Surrogate-model predictions

formula	space group	case	method	result
bixbyite yttrium oxide	Ia-3, No. 206	Co diffusing interstitially, q=+2	estimated HSE06	migration barrier 1.19 eV
4H-SiC	P63mc	Ba on Si's site next to interstitial F	ML-HSE06	association energy for Ba(Si)[+] + F(i)[+] → (Ba(Si)-F(i))[2+] (positive means attraction) 1.49 eV
m-zirconia	-	Ge–In complex (Ge(Zr)–In(Zr))	estimated HSE06	association energy for E_F = E_v + E_g/2 (positive means attraction) 0.2 eV
α-quartz germanium dioxide	P3_121, No. 152	vanadium diffusing interstitially, q=+5	ML-HSE06	migration barrier 1.24 eV
theta-alumina	-	pair made of As on the O site and interstitial vanadium	ML-HSE06	association energy for E_F = E_v + E_g/2 (positive means attraction) 1.99 eV
HZO (HfZrO4)	Pc, No. 7	N–Zn complex (N(O)–Zn(Hf)), ordered alloy	ML-estimated HSE06	association energy for N(O)[3+] + Zn(Hf)[−] → (N(O)-Zn(Hf))[2+] (positive means attraction) 3.15 eV
wurtzite aluminum nitride	-	C–H complex (C(i)–H(i))	estimated HSE06	association energy for C(i)[2−] + H(i)[−] → (C(i)-H(i))[3−] (positive means attraction) -0.32 eV
wurtzite gallium nitride	P6_3mc, No. 186	Fe–Te complex (Fe(Ga)–Te(N))	ML-predicted HSE06	association energy for Fe(Ga)[0] + Te(N)[+] → (Fe(Ga)-Te(N))[+] (positive means attraction) 0.32 eV